Machine-learning estimates, not calculations

fcc Au(110)/skutterudite IrAs3(110) interface; ML-r2SCAN+rVV10 (remark: this method failed a lab check: work of separation); work of separation per unit area: 2.04 J m-2
C15 LuIr2(110)/rhombohedral IrF3(01-12) interface; ML-r2SCAN+rVV10 (remark: this method failed a lab check: work of separation); work of separation per unit area: 2.82 J m-2
tetragonal ZnF2(100)/rhombohedral RbLuSe2(10-14) interface; ML-r2SCAN+rVV10; work of separation per unit area: 0.83 J m-2
I41/amd Mo2N(001) on R-3m CuCrO2(1-102); ML-r2SCAN+rVV10 (remark: this method failed a lab check: work of separation); work of separation per unit area: 2.43 J m-2
hexagonal Nb2AlC(0001)/B2 ErMg(100) interface; ML-r2SCAN+rVV10; work of separation per unit area: 3.15 J m-2
cubic Mo3Si(100)/orthorhombic Sc2Te3(001) interface; ML-r2SCAN+rVV10 (remark: this method failed a lab check: work of separation); work of separation per unit area: 1.67 J m-2
orthorhombic P2O5(100)/orthorhombic Ba2ZnAs2(010) interface; ML-r2SCAN+rVV10; work of separation per unit area: 0.43 J m-2
cubic LaPb3(110)/orthorhombic Cu2SnTe3(010) interface; ML-r2SCAN+rVV10; work of separation per unit area: 1.05 J m-2